Machine-learning estimates, not calculations

{"formula": "wurtzite ZnO", "case": "Nb_Zn substitutional defect and the H interstitial on neighbouring sites", "xc": "estimated HSE06", "binding energy (Fermi level at mid-gap) [eV]": -1.18}
{"formula": "rutile GeO2", "sg": "P42/mnm", "case": "nearest-neighbour configuration of Mo on the Ge sublattice and a single As atom replacing O", "xc": "ML-estimated HSE06", "complex binding energy for total charge +1 [eV]": 1.52}
{"formula": "rutile TiO2", "case": "La on Ti's site next to interstitial Ni", "xc": "ML-HSE06", "neutral-state association energy [eV]": 2.48}
{"formula": "w-AlN", "case": "first-neighbour pair formed by the Sn-on-Al substitution and interstitial O", "xc": "ML-HSE06", "binding energy (positive if they attract) (Sn_Al(+1) + O_i(0) → Sn_Al–O_i(+1)) [eV]": -0.02}
{"formula": "4H-SiC", "case": "single Pd atom replacing C next to one Cl atom in place of a host Si atom", "xc": "surrogate HSE06", "charge-conserving binding energy for Cl_Si(-1) + Pd_C(-1) → Cl_Si–Pd_C(-2) [eV]": 2.58}
{"formula": "monoclinic HfO2", "sg": "P21/c", "case": "substitutional N on the O site immediately neighbouring N substituting for O", "xc": "ML-estimated HSE06", "binding energy when E_F lies at the conduction band's bottom [eV]": -0.29}
{"formula": "bixbyite In2O3", "case": "interstitial Fe atom and Ca occupying one In site side by side", "xc": "surrogate HSE06", "binding energy (positive if they attract) (between neutral defects) [eV]": 2.68}
{"formula": "zinc-blende CdTe", "case": "O_Te-F_i pair", "xc": "ML-estimated HSE06", "stabilization energy of the pair in O_Te(0) + F_i(-1) → O_Te–F_i(-1) [eV]": 0.36}
{"formula": "rhombohedral perovskite LaAlO3", "case": "carbon interstitial paired with a potassium interstitial", "xc": "ML-HSE06", "pair binding energy for a Fermi level at the valence band's top [eV]": -0.33}
{"formula": "monoclinic ZrO2", "case": "lanthanum on the zirconium site paired with interstitial manganese", "xc": "ML-HSE06", "fixed-charge binding energy (q = +3) [eV]": 1.08}
{"formula": "Si-I", "case": "Al on the Si site next to a vacant Si site", "xc": "estimated HSE06", "binding energy (positive if they attract) (Al_Si(-1) + v_Si(-1) → Al_Si–v_Si(-2)) [eV]": 0.83}
{"formula": "InGaZnO4", "sg": "P2/m", "case": "substitutional Al on the In sublattice paired with a La_In substitution, an ordered alloy", "xc": "estimated HSE06", "energy lowering upon pairing, Al_In(0) + La_In(0) → Al_In–La_In(0) [eV]": 0.15}
{"formula": "bulk 2H-WSe2", "case": "S_Se-Sc_W pair", "xc": "ML-HSE06", "neutral complex dissociation energy [eV]": 0.32}
{"formula": "In0.5Ga0.5As, with In and Ga in alternate (001) planes (the real alloy is mostly random)", "case": "H atom at an interstitial site beside a Sc_In substitution", "xc": "ML-HSE06", "binding energy of the +1 complex [eV]": 0.15}
{"formula": "β-Si3N4", "case": "Cd replacing a Si atom paired with substitutional Zr on the Si sublattice", "xc": "ML-HSE06", "complex binding energy with E_F at mid-gap [eV]": 0.14}
{"formula": "wurtzite BeO", "sg": "P63mc", "case": "As on O's site next to Li on Be's site", "xc": "ML-predicted HSE06", "complex binding energy for total charge 0 [eV]": 1.2}
{"formula": "h-boron nitride", "case": "vanadium at an interstitial site complexed with vanadium at an interstitial site", "xc": "surrogate HSE06", "binding energy E_b ((vanadium_i–vanadium_i)^{2+} formed from vanadium_i^{+} + vanadium_i^{+}, positive if bound) [eV]": 0.27}
{"formula": "β-Ga2O3", "case": "1NN complex of the Ni_i defect with the H_i defect", "xc": "ML-predicted HSE06", "energy lowering upon pairing, H_i(+1) + Ni_i(+1) → H_i–Ni_i(+2) [eV]": -0.33}
{"formula": "wurtzite GaN", "sg": "P63mc", "case": "Y on Ga's site next to interstitial Cu", "xc": "ML-predicted HSE06", "binding energy (positive if they attract) (between neutral defects) [eV]": 0.28}
{"formula": "bixbyite Y2O3", "case": "I_O-In_Y complex", "xc": "ML-HSE06", "binding energy associated with I_O(-1) + In_Y(0) → I_O–In_Y(-1) [eV]": 1.15}
{"formula": "alpha-SnO", "sg": "P4/nmm", "case": "Li interstitial as a nearest neighbour of the P-on-O substitution", "xc": "surrogate HSE06", "binding energy for P_O(-1) + Li_i(+1) → P_O–Li_i(0) [eV]": 0.49}
{"formula": "cassiterite (SnO2)", "case": "Se_O-Si_O complex", "xc": "surrogate HSE06", "equilibrium binding energy at the conduction band's bottom [eV]": 0.53}
{"formula": "SiGe, ordered as zinc blende (the real alloy is random)", "case": "complex of Ge at a Si site and a V_Ge vacancy", "xc": "ML-estimated HSE06", "binding energy (positive if they attract) (Ge_Si(0) + v_Ge(0) → Ge_Si–v_Ge(0)) [eV]": 0.86}
{"formula": "cubic GaSb", "case": "As_Sb-Ga_Sb complex", "xc": "estimated HSE06", "defect-pair binding energy for As_Sb(0) + Ga_Sb(0) → As_Sb–Ga_Sb(0) [eV]": 0.15}
{"formula": "low quartz (SiO2)", "case": "complex of a V_Si vacancy and a sodium atom at an interstitial site", "xc": "ML-HSE06", "binding energy (positive if they attract) (v_Si(-4) + Na_i(+1) → v_Si–Na_i(-3)) [eV]": 5.39}
{"formula": "HfSiO4", "sg": "I41/amd", "case": "complex of Nb substituting for Hf and interstitial Fe", "xc": "estimated HSE06", "binding energy at E_F = the valence band's top [eV]": -1.43}
{"formula": "hexagonal La2O3", "case": "substitutional Sb on the La site paired with F occupying one O site at nearest-neighbour distance", "xc": "estimated HSE06", "reaction energy gain for F_O(+1) + Sb_La(+2) → F_O–Sb_La(+3) [eV]": 0.02}
{"formula": "Hf0.5Zr0.5O2 in hafnia's polar orthorhombic form, with Hf and Zr in alternate (001) planes", "case": "complex of a W atom occupying a Zr site and Y on the Zr site", "xc": "ML-HSE06", "binding energy of the complex formed via W_Zr(-3) + Y_Zr(-1) → W_Zr–Y_Zr(-4) [eV]": -0.28}
{"formula": "cubic BAs", "sg": "F-43m", "case": "one Be atom in place of a host B atom as a nearest neighbour of the Ta-on-B substitution", "xc": "surrogate HSE06", "complex binding energy, Be_B(-1) + Ta_B(0) → Be_B–Ta_B(-1) [eV]": 0.17}
{"formula": "fluorite CaF2", "case": "Ge_Ca-Na_Ca pair", "xc": "ML-HSE06", "pair binding energy at total charge -1 [eV]": 0.15}
{"formula": "sinoite (Si2N2O)", "case": "nearest-neighbour pair of the S-on-N substitution and substitutional Nb on the Si site", "xc": "estimated HSE06", "binding energy of the 0 complex [eV]": 1.62}
{"formula": "rock-salt MgO", "case": "C at a site normally held by O immediately neighbouring the O interstitial", "xc": "estimated HSE06", "binding energy (positive if they attract) (C_O(-2) + O_i(-2) → C_O–O_i(-4)) [eV]": -1.01}